H7Si14C14Cu3 (R-3) / ML-r2SCAN / shear modulus of elasticity: 81 GPa